Predictions of a model fitted to DFT for known or invented materials (not simulated directly):

When Ga2Rh4SnZn (P4/mmm) is calculated with ML-r2SCAN, the Im(ε) at 633 nm is 17. We ran ML-r2SCAN on GaNaO6Si2 clinopyroxene and found that its second-order elastic constant C11 is 224 GPa. When Al2Cr3F24Ga4 (I-4c2) is calculated with ML-r2SCAN+U+rVV10, the predicted rate of change of the minimum vertical gap with the natural logarithm of volume is 0.9 eV. When HfY2Zn3 (P-3m1) is calculated with ML-r2SCAN, the ε″ (interband, 1.5 eV) is 22. When YScAg4 (P6/mmm) is calculated with ML-r2SCAN, the absorptive part ε_2 of the interband dielectric function averaged from 800 to 2500 nm is 29. When Cl3KSr (Pm-3m) is calculated with ML-r2SCAN+rVV10 shifted to the HSE06 gap, the direct absorption onset at α = 10 μm⁻¹ is 7.1 eV. When PSe (P-6m2) (300 K) is calculated with ML-r2SCAN, the heat-capacity-weighted anharmonic linewidth-to-frequency ratio in percent is 1.8. We ran ML-r2SCAN on Fe2Co5Pt4Rh2 (Cmcm) and found that its minimum plasma frequency is 4.1 eV. When AlMg2O6Sb (R3) is calculated with ML-r2SCAN, the ab-plane hole mass is 5 m₀. When K3AlO3 (P21/c) is calculated with ML-r2SCAN, the phonon free energy F_ph(600 K) is -96 meV per atom. When Ag2GaS3 (Imm2) is calculated with ML-r2SCAN, the absorptive part ε_2 of the interband dielectric function averaged from 800 to 2500 nm is 7. We ran ML-r2SCAN+U shifted to the HSE06 gap on O8TeTi3 (Cc) and found that its α at 589 nm (direct transitions only) is 0 per μm. We ran ML-r2SCAN+rVV10 on Fr2UO2Se2 (C2/c) and found that its theoretical density is 6.8 g cm⁻³. We ran ML-r2SCAN+U on Br2Cs2I4Pu (C2/m) and found that its net spin moment is 0.00 μ_B/atom. When CaMg3Se7Sn2 (P2_1/m) is calculated with ML-HSE06, the birefringence magnitude is 0.22. When CuHf3Pd12 (P4/mmm) is calculated with ML-r2SCAN, the localised surface plasmon Q factor (−ε_1/ε_2) for 633 nm light is 0.0. We ran ML-r2SCAN+rVV10 on Ge2S6V3 (R-3) and found that its phonon free energy F_ph(50 K) is 43 meV per atom. When CoHfSi2Ta (C2/m) is calculated with ML-r2SCAN, the second-order elastic constant C66 is 141 GPa. We ran ML-r2SCAN on AuGaSr (Imm2) and found that its second-order elastic constant C12 is 32 GPa. When the Al0.1875Ga0.8125N–In0.1875Al0.625Ga0.1875N heterointerface, strained to Al0.1875Ga0.8125N (0001) is calculated with ML-HSE06 + spin-orbit coupling, the predicted energy gap of In0.1875Al0.625Ga0.1875N is 3.6 eV. When MgMn7Te8 (Pmc21) (at 300 K) is calculated with ML-r2SCAN+rVV10, the median lifetime of the phonons responsible for heat conduction is 63 ps. We ran ML-r2SCAN on Ge3O12SiSn2 (Cmm2) and found that its conduction-band effective mass along c is 0.27 m₀. We ran ML-r2SCAN on HfTi3N2 (P-3m1) and found that its ε″ (interband, 0.5 eV) is 40. When Cs5In(I2S6)2 (P1) is calculated with ML-r2SCAN + spin-orbit coupling, the spin-orbit-induced spin splitting in the valence band is 8.4 meV.